Estimated by a model fitted to DFT

{"compound": "Ru₂Si(001) (Pnma) on top of Hf₃Si₂(111) (P4/mbm)", "method": "estimated r2SCAN+rVV10", "work of separation [J/m²]": 4.4}
{"compound": "GaP(110) (F-43m) on top of Si₃Ge(110) (P-4m2) [diamond structure (100)]", "method": "estimated r2SCAN+rVV10", "work of separation [J/m²]": 1.8}
{"compound": "CuBS₂(101) (I-42d) on top of MnS(100) (Fm-3m)", "method": "estimated r2SCAN+rVV10", "work of separation [J/m²]": 0.7}
{"compound": "Sr(001)–tetragonal zirconia-structured HfO₂(001) interface", "method": "estimated r2SCAN+rVV10", "remark": "this method failed a lab check: a work of adhesion's change between two substrates", "work of separation [J/m²]": 1.1}